Estimates from a network trained on simulations for known or invented materials:

Within ML-r2SCAN, Cr5PtS8 in F-43m (remark: without LO-TO splitting) is found to have a highest Γ-point phonon frequency of 369 1/cm.
Within ML-r2SCAN, amorphous 96.9SiO2–3.1Ta2O5 (mol%) (remark: a learned potential made the glass) is found to have an energy of formation of -2.92 eV per atom.
Hf4Ru5Y in P4/mmm was studied in ML-HSE06, where its estimated energy band gap equals 0.00 eV.
AgKS in Pnma was studied in ML-r2SCAN+rVV10 (remark: without LO-TO splitting), where its highest Γ-point phonon frequency equals 330 1/cm.
Within ML-r2SCAN+rVV10, AcAsO3 in R-3m is found to have an electron band mass of 1.14 m₀.
Within ML-r2SCAN+U, a neutral Ti monovacancy in Ga3O6Ti in C2/m (Ti-rich) is found to have a defect formation energy of 4.92 eV.
Within ML-DD-RSH-CAM with spin-orbit coupling, Bi4Ti3O12 in Pc is found to have an estimated energy band gap of 4.09 eV.
Cu2F8Pt in Imm2 was studied in ML-r2SCAN+rVV10 (remark: without LO-TO splitting), where its highest Γ-point phonon frequency equals 644 1/cm.
Within ML-r2SCAN+rVV10, C14H14MgN4O4 in Iba2 is found to have an enthalpy of formation of -0.34 eV per atom.
Within ML-r2SCAN, the (0001) surface of NaW6Se8 in R-3 is found to have an E_surf of 0.28 J/m2.
Bi8O35Pr12Y2Zn2 in C2/m was studied in ML-r2SCAN, where its electron band mass equals 0.78 m₀.
Within ML-r2SCAN, one scandium and one titanium atom with their lattice sites swapped in P2Sc2TiY in P-6m2 (charge: 0) is found to have a formation energy of a close antisite pair of 0.32 eV.
the Cu3Li3Sb2Te2(010) surface in Pma2 was studied in ML-r2SCAN+rVV10, where its ionization potential (IP) equals 4.20 eV.
The (113) surface of Ni2RhCu in P4/mmm was studied in ML-r2SCAN, where its E_surf equals 2.11 J/m2.
an InSb0.5As0.5/In0.8125Ga0.1875As0.5Sb0.5 heterostructure, (001) orientation, at the in-plane lattice constant of InAs was studied in ML-HSE06+SOC (remark: this method failed a lab check), where its valence band offset of InAs0.5Sb0.5 with respect to In0.8125Ga0.1875As0.5Sb0.5 equals 0.05 eV.
B3BaC2N in C2 was studied in ML-HSE06+D3, where its enthalpy of formation equals -0.60 eV per atom.
Within ML-r2SCAN+rVV10, a-Ge32Se27S41 (remark: a learned potential made the glass) is found to have a density of 3.24 g cm⁻³.
Within ML-r2SCAN, Co3Mo8NiRuSi3 in I4/mmm is found to have an estimated energy band gap of 0.00 eV.
Within ML-r2SCAN, amorphous 43ZnO–26.9SiO2–22.6ZrO2–7.5La2O3 (mol%) (remark: a learned potential made the glass) is found to have a low-frequency dielectric constant of 14.6.
Within ML-r2SCAN, quasi-harmonic to first order, ZnScGaO4 in P4122 is found to have a r²SCAN orientation-averaged coefficient of linear thermal expansion at room temperature of 7.0 ppm/°C.
A Th monovacancy in HfLa2O8STh in Cmcm (in the growth that favours it most) was studied in ML-r2SCAN with HSE06 band edges (remark: further charges may be stable), where its E_form (E_F at midgap) equals 1.58 eV.
K3P4S16Sc3 in C2/c was studied in ML-r2SCAN+rVV10, where its electron band mass equals 3.8 m₀.
Fm-3m Li2Se(111) on F-43m AlSb(110) was studied in ML-r2SCAN+rVV10 with HSE06 band edges, where its valence band offset of Li2Se with respect to AlSb equals -1.02 eV.
Within ML-r2SCAN, AlH6LiMg in P6_3 is found to have an effective mass of holes of 1.35 m₀.
InGaAs2(001) with a CoSi2 overlayer was studied in ML-r2SCAN, where its energy per unit interface area equals 1.61 J/m2.
Within ML-r2SCAN+rVV10, La2CuSn in Cmcm is found to have an estimated energy band gap of 0.00 eV.
AgRu5Ta6 in Immm was studied in ML-r2SCAN, where its plasma frequency ω_p equals 3.68 eV.
Within ML-r2SCAN, CaBe4CN2 in Amm2 is found to have a K_0 of 152 GPa.
Within ML-r2SCAN, Sr2Pt4AgAl3 in P-4m2 is found to have a K_0 of 105 GPa.
Within ML-HSE06, the BaGeS3(100) surface in Pnma (from the bulk band edges) is found to have an ionization potential (IP) of 6.50 eV.
strontium nitride hydride in R-3m was studied in ML-HSE06, where its estimated energy band gap equals 2.64 eV.
Within ML-r2SCAN+rVV10, tetragonal CaO2(001)/monoclinic AlGa3N4(010) [wurtzite (11-20)] (remark: this method failed a lab check) is found to have an interfacial work of separation of 0.87 J/m2.